rhombohedral chromium titanium sulfide CrTiS3 (R-3, rhombohedral) / ML-r²SCAN+rVV10 (remark: without LO-TO splitting) / top zone-centre optical mode 376 1/cm